# Machine-learning estimates (not calculations)

| Compound | Method | Electron injection barrier [eV] |
|---|---|---|
| CuAu(101) on ZrO2(110) (polar orthorhombic hafnia structure) | ML-r2SCAN+rVV10 with HSE06 band edges | 2.48 |
| NaTaO₃ (001)–Ta (110) interface | ML-r2SCAN+rVV10 with HSE06 band edges | 0.04 |
| MgF₂ (101)–Ru (0001) interface | ML-r2SCAN+rVV10 with HSE06 band edges | 3.40 |
| ZrSiO₄ (100)–Bi (0001) interface | ML-r2SCAN+rVV10 with HSE06 band edges | 1.91 |
| Rh(001) on LiYF4(101) (scheelite structure) | ML-r2SCAN+rVV10 with HSE06 band edges | 4.56 |
| NaTaO₃ (010)–Hf (0001) interface | ML-r2SCAN+rVV10 with HSE06 band edges | 0.02 |
| Pd(001) on HfGeO4(112) (scheelite structure) | ML-r2SCAN+rVV10 with HSE06 band edges | 3.28 |
| Pt(111) on KCl(001) (rock salt structure) | ML-r2SCAN+rVV10 with HSE06 band edges | 3.73 |
| LiYF₄ (101)–Ag (001) interface | ML-r2SCAN+rVV10 with HSE06 band edges | 3.92 |
| Al₂SiO₅ (101)–Ir (001) interface | ML-r2SCAN+rVV10 with HSE06 band edges | 3.41 |
| W(110) on KCl(110) (rock salt structure) | ML-r2SCAN+rVV10 with HSE06 band edges | 2.09 |
| corundum-type In₂O₃ (0001)–Pb (001) interface | ML-r2SCAN+rVV10 with HSE06 band edges | -0.38 |
| TiO2-terminated SrTiO₃ (001)–Pb (111) interface | ML-r2SCAN+rVV10 with HSE06 band edges | 0.28 |
| YPO₄ (100)–Al (001) interface | ML-r2SCAN+rVV10 with HSE06 band edges | 3.02 |
| AlF₃ (112̄0)–Sn (100) interface | ML-r2SCAN+rVV10 with HSE06 band edges | 1.35 |
| LiYF₄ (101)–Sn (100) interface | ML-r2SCAN+rVV10 with HSE06 band edges | 4.06 |
| LiYF₄ (112)–Pt₃Sn (111) interface | ML-r2SCAN+rVV10 with HSE06 band edges | 4.71 |
| AgMg(110) on NaTaO3(010) (orthorhombic perovskite structure) | ML-r2SCAN+rVV10 with HSE06 band edges | 0.15 |
| α-cristobalite-type SiO₂ (001)–CoAl (110) interface | ML-r2SCAN+rVV10 with HSE06 band edges | 3.27 |
| CeO₂ (111)–Fe (110) interface | ML-r2SCAN+rVV10 with HSE06 band edges | 0.72 |
| KMgF₃ (110)–Co (0001) interface | ML-r2SCAN+rVV10 with HSE06 band edges | 3.45 |
| Ta(110) on BeAl2O4(101) (olivine structure) | ML-r2SCAN+rVV10 with HSE06 band edges | 3.99 |
| LiNbO₃ (112̄0)–Pt₃Sn (111) interface | ML-r2SCAN+rVV10 with HSE06 band edges | 1.22 |
| K-terminated KMgF₃ (001)–Os (0001) interface | ML-r2SCAN+rVV10 with HSE06 band edges | 6.05 |